Estimates for ideal, clean interfaces

According to ML-estimated r²SCAN+rVV10, the cubic TbMg (110)/tetragonal TaMoN (001) interface has a work of separation of 2.1 J/m².
At the ML-estimated r²SCAN+rVV10 level, the cubic LaMg (110)/cubic calcium fluoride (110) interface (remark: this method failed a lab check: work of separation) shows a work of separation of 1.2 J/m².
According to ML-estimated r²SCAN+rVV10, the cubic VTc (110)/hexagonal tantalum diboride (10$\bar{1}$1) interface has a work of separation of 4.9 J/m².
At the ML-estimated r²SCAN+rVV10 level, the tetragonal TiGa$_{3}$ (001)/tetragonal MnIr (112) interface shows a work of separation of 4 J/m².
At the ML-estimated r²SCAN+rVV10 level, the tetragonal CoPt (100)/cubic calcium fluoride (110) interface (remark: this method failed a lab check: work of separation) shows a work of separation of 1.4 J/m².
At the ML-estimated r²SCAN+rVV10 level, the orthorhombic AuSn$_{4}$ (001)/orthorhombic barium hydride (001) interface (remark: this method failed a lab check: work of separation) shows a work of separation of 0.8 J/m².
According to ML-estimated r²SCAN+rVV10, the orthorhombic Ru$_{5}$Si$_{3}$ (010)/rhombohedral RbHoS$_{2}$ (0001) interface (remark: this method failed a lab check: work of separation) has a work of separation of 0.4 J/m².
At the ML-estimated r²SCAN+rVV10 level, the hexagonal niobium gallium carbide (0001)/tetragonal NbIr (101) interface shows a work of separation of 5 J/m².
At the ML-estimated r²SCAN+rVV10 level, P6/mmm ZrB2(0001) on P-6m2 MoP(10-10) shows a work of separation of 4.7 J/m².
At the ML-estimated r²SCAN+rVV10 level, Pm-3m TiRu(100) on R-3m PdCoO2(0001) shows a work of separation of 5.9 J/m².
According to ML-estimated r²SCAN+rVV10, P6/mmm TaB2(0001) on P4/mbm V3B2(110) has a work of separation of 6.3 J/m².
At the ML-estimated r²SCAN+rVV10 level, I4/mmm Mn2Au(103) on Fm-3m Ca(110) shows a work of separation of 1.8 J/m².